A fitted model's guesses for known or invented materials (not simulated directly).

Task: estimate the ML-DFT-r2SCAN result for In4Mg5 (I4/mmm).
Answer: plasma frequency 7.6 eV

Q: What does ML-r2SCAN with HSE06 band edges give for Ho on Ga's site in Ga2O3 (Pbcn) (remark: further charges may be stable; 4f levels left out)?
A: The transition level above valence band (+1/0) is 0.9 eV.

Q: What does ML-DFT-r2SCAN give for NaCa3Si2N5 (C2/c)?
A: The shear modulus is 62 GPa.

Q: What does ML-DFT-HSE06 give for K2Sr8Te9 (P2/m)?
A: The estimated band gap is 2.4 eV.

Q: What does ML-r2SCAN with HSE06 band edges give for a H_i center in CoGeTe (Pbca) (in the growth that favours it most) (remark: further charges may be stable)?
A: The formation energy with Fermi level in mid gap is 1.3 eV.

Task: estimate the ML-r2SCAN+rVV10 with HSE06 band edges result for Cd(0001) on Sr-terminated SrZrO3(010).
Answer: electron barrier 2.1 eV

Task: estimate the ML model of a dielectric-dependent hybrid with spin–orbit coupling result for BaGe0.25Hf0.75O3/YScO3 (substrate: SrTiO3(001)) (remark: this method failed a lab check).
Answer: hole barrier from the first layer into the second -0.4 eV

Task: estimate the ML-r2SCAN+rVV10 result for F-43m ZnTe(110) on F-43m GaAs(111)A, fit 3 (remark: this method failed a lab check).
Answer: work of separation 0.6 J/m²